Estimates for ideal, clean interfaces

ML-predicted r2SCAN+rVV10 run on P-3m1 Li2CeP2 (0001) with a P6_3/mmc ScTe (10-10) overlayer (remark: this method failed a lab check: work of separation) finished: work of separation = 0.3 J/m^2
ML-predicted r2SCAN+rVV10 run on R-3m NaScO2 (10-11) with a Pm-3m NdHg (110) overlayer (remark: this method failed a lab check: work of separation) finished: work of separation = 1.2 J/m^2
ML-predicted r2SCAN+rVV10 run on P4/mmm SrNb4O6 (001) with a P-3m1 SiTe2 (01-11) overlayer finished: work of separation = 1 J/m^2
ML-predicted r2SCAN+rVV10 run on Fm-3m LaP (100) with a Pm-3n Mo3Si (100) overlayer (remark: this method failed a lab check: work of separation) finished: work of separation = 2.1 J/m^2
ML-predicted r2SCAN+rVV10 run on Cmcm TaB (001) with a Cmcm Zr3AlN (010) overlayer finished: work of separation = 5.3 J/m^2
ML-predicted r2SCAN+rVV10 run on P-3m1 HfTe2 (0001) with a Fm-3m Au (111) overlayer finished: work of separation = 0.7 J/m^2
ML-predicted r2SCAN+rVV10 run on I41/amd Sn(100) on I-42d AgInSe2(110) (remark: this method failed a lab check: work of separation) finished: work of separation = 0.6 J/m^2
ML-predicted r2SCAN+rVV10 run on P4/nmm PrOBr (001) with a Fm-3m TbAs (100) overlayer (remark: this method failed a lab check: work of separation) finished: work of separation = 0.6 J/m^2
ML-predicted r2SCAN+rVV10 run on R-3m NaInSe2 (10-11) with a Pnnm CuSe2 (010) overlayer (remark: this method failed a lab check: work of separation) finished: work of separation = 0.3 J/m^2
ML-predicted r2SCAN+rVV10 run on P63/mmc Be(10-11) on Pm-3m Ti3InN(100) finished: work of separation = 3.1 J/m^2
ML-predicted r2SCAN+rVV10 run on Pnma BaI2 (001) with a Pmmn RuB2 (001) overlayer (remark: this method failed a lab check: work of separation) finished: work of separation = 1 J/m^2
ML-predicted r2SCAN+rVV10 run on Ga (010) on a RuO2 (110) substrate (remark: this method has passed no lab check, and failed one on pairs that react) finished: work of separation = 2.2 J/m^2
ML-predicted r2SCAN+rVV10 run on P2_1/m TaS3 (10-2) with a Pnma Pt2Ge3 (201) overlayer finished: work of separation = 0.7 J/m^2
ML-predicted r2SCAN+rVV10 run on F-43m CdS (110) with a R-3m SrZrN2 (10-14) overlayer finished: work of separation = 0.8 J/m^2
ML-predicted r2SCAN+rVV10 run on K (110) on a Mo2C (101) substrate (remark: this method has passed no lab check, and failed one on pairs that react) finished: work of separation = 1 J/m^2
ML-predicted r2SCAN+rVV10 run on 6H SiC (0001)A with a Pnma CoB (001) overlayer (remark: this method failed a lab check: work of separation) finished: work of separation = 5.4 J/m^2
ML-predicted r2SCAN+rVV10 run on Fddd SrN6 (113) with an I-42d CuInS2 (101) overlayer finished: work of separation = 0.6 J/m^2
ML-predicted r2SCAN+rVV10 run on Li (110) on a HfSiO4 (100) substrate (remark: this method failed a lab check: a work of adhesion's change between two substrates) finished: work of separation = 1.2 J/m^2
ML-predicted r2SCAN+rVV10 run on R-3m RbLaSe2 (0001) with a F-43m InSb (111)A overlayer finished: work of separation = 0.3 J/m^2
ML-predicted r2SCAN+rVV10 run on I4/mcm Fe2B(101) on Fm-3m PbF2(111) (remark: this method failed a lab check: work of separation) finished: work of separation = 0.9 J/m^2
ML-predicted r2SCAN+rVV10 run on P3_121 GeO2 (01-11) with an I4/mcm CuAl2 (110) overlayer (remark: this method failed a lab check: work of separation) finished: work of separation = 2.7 J/m^2
ML-predicted r2SCAN+rVV10 run on I4/mmm Pt2Si(100) on Fd-3m PrPt2(100) finished: work of separation = 3.1 J/m^2
ML-predicted r2SCAN+rVV10 run on P6/mmm MgB2 (10-11) with a P4/mbm Mo3B2 (110) overlayer finished: work of separation = 5.2 J/m^2
ML-predicted r2SCAN+rVV10 run on Pnma TlF3 (101) with a Fd-3m Bi2Ir2O7 (100) overlayer (remark: this method failed a lab check: work of separation) finished: work of separation = 1.9 J/m^2
ML-predicted r2SCAN+rVV10 run on I41/amd BaCu2O2(001) on Cmcm Sr2Ta2O7(010) finished: work of separation = 0.9 J/m^2
ML-predicted r2SCAN+rVV10 run on P3_121 BaZnO2 (01-12) with a P6/mmm TaB2 (10-12) overlayer (remark: this method failed a lab check: work of separation) finished: work of separation = 1.9 J/m^2
ML-predicted r2SCAN+rVV10 run on Pm-3m K3AuO (100) with a Pm-3m VRh3 (100) overlayer (remark: this method failed a lab check: work of separation) finished: work of separation = 1.2 J/m^2
ML-predicted r2SCAN+rVV10 run on I4mm Pb2ZrTiO6(110) [perovskite (100)] on I-42d MgGeAs2(100) finished: work of separation = 1.4 J/m^2
ML-predicted r2SCAN+rVV10 run on P4/nmm NaMgAs (101) with a Pm-3m SmRh (111) overlayer (remark: this method failed a lab check: work of separation) finished: work of separation = 1.5 J/m^2
ML-predicted r2SCAN+rVV10 run on Pnma Sb2Se3 (100) with a P-4m2 AlInP2 (100) [zincblende (110)] overlayer finished: work of separation = 0.4 J/m^2
ML-predicted r2SCAN+rVV10 run on Pm-3m ScPd3(100) on Pm-3m TiRu(100) finished: work of separation = 4.5 J/m^2
ML-predicted r2SCAN+rVV10 run on C2/m AlNbO4 (110) with a R-3m Bi (0001) overlayer (remark: this method failed a lab check: work of separation) finished: work of separation = 0.4 J/m^2